Estimates from a network trained on simulations for real and hypothetical materials (not calculations).

Compound	Symmetry	Method	Static dielectric constant ε_0
AlF2FeO8S2	C2/c	ML-r2SCAN+U and HSE06	7.9